Properties predicted by machine learning (not first-principles results).

ML-r2SCAN+rVV10 run on amorphous Ge23As20Ta32Te25 (remark: a learned potential made the glass) finished: mass per unit volume = 8.49 g/cm^3
ML-r2SCAN+rVV10 run on YCa₄Te₅ [I4/mmm] finished: Drude plasma energy ħΩ_p = 2.31 eV
ML-r²SCAN run on Ce₂Ac₂O₇ [P2₁/c] finished: bulk modulus = 119 GPa
ML-PBEsol run on InY₅Ge₂ [I4/mcm] finished: room-temperature resistivity = 123 micro-ohm cm
ML-r2SCAN with hybrid band edges run on amorphous Zr0.8Ta0.2O2.1 on GaN (remark: a learned potential made the glass; this method failed a lab check) finished: conduction band offset (CBO, Zr₀.₈Ta₀.₂O₂.₁ relative to GaN) = 1.31 eV
ML-r²SCAN run on AlGaNi₂Au₄ [P6̄m2] finished: bulk modulus = 153 GPa
ML-r2SCAN+rVV10 run on Fm-3m Co(111) on Pna21 ZnSiN2(010) (remark: this method failed a lab check) finished: work of interfacial separation = 2.46 J/m^2
ML-HSE06 run on Zr₆H₉N₁₅O₄ [P1̄] finished: estimated bandgap energy = 2.91 eV